Surrogate-model predictions

Formula, Theory, Remark, Result
I4̄ Cu₂ZnGeTe₄ (001) on top of Pca2₁ PtGeSe (010), ML-predicted r²SCAN+rVV10, -, work of separation (WoS) 0.8 J/m²
Cmcm NiB (010) on top of Pm3̄m Ni₃Si (110), ML-predicted r²SCAN+rVV10, -, work of separation (WoS) 4 J/m²
Pm3̄m SrHg (100) on top of P4₂/mnm IrO₂ (110), ML-predicted r²SCAN+rVV10, -, work of separation (WoS) 3.4 J/m²
P6₃/mmc Ru₂B₃ (101̄0) on top of P6₃/mmc PdTe (101̄0), ML-predicted r²SCAN+rVV10, -, work of separation (WoS) 1.8 J/m²
P4/mcc TaTe4(100) on C2 Ni5Ge3(100), ML-predicted r²SCAN+rVV10, -, work of separation (WoS) 1.7 J/m²
Pbam Y₄C₅ (110) on top of I4/mmm OsAl₂ (001), ML-predicted r²SCAN+rVV10, this method failed a lab check: work of separation, work of separation (WoS) 2.2 J/m²
Immm LiC (101) on top of I4/mmm Sr₂TiO₄ (001), ML-predicted r²SCAN+rVV10, -, work of separation (WoS) 1.1 J/m²
Pnma Cs₂S (001) on top of Pnma GdScO₃ (001), ML-predicted r²SCAN+rVV10, -, work of separation (WoS) 0.4 J/m²
P6/mmm ScB₂ (0001) on top of Pm3̄m YPt₃ (110), ML-predicted r²SCAN+rVV10, -, work of separation (WoS) 5 J/m²
Pm-3m VTc(111) on P63mc CdSe(0001)A, ML-predicted r²SCAN+rVV10, this method failed a lab check: work of separation, work of separation (WoS) 2.4 J/m²
P6₃mc GaN (101̄0) on top of Pnma Li₃PO₄ (100), ML-predicted r²SCAN+rVV10, -, work of separation (WoS) 0.8 J/m²
I4/mcm W₅Si₃ (110) on top of Cmcm FeAl₆ (111), ML-predicted r²SCAN+rVV10, -, work of separation (WoS) 3.4 J/m²
LaInO₃ (100)–Ce (001) interface, ML-predicted r²SCAN+rVV10, this method failed a lab check: a work of adhesion's change between two substrates, interfacial cleavage energy 2.8 J/m²
P2₁3 CoSi (100) on top of Pnma TiSi (210), ML-predicted r²SCAN+rVV10, -, work of separation (WoS) 3.1 J/m²
Pm3̄m ScRh₃ (100) on top of R3̄m CaCN₂ (011̄2), ML-predicted r²SCAN+rVV10, this method failed a lab check: work of separation, work of separation (WoS) 1.2 J/m²
P3̄m1 SnSe₂ (0001) on top of Immm CsO (010), ML-predicted r²SCAN+rVV10, -, work of separation (WoS) 0.5 J/m²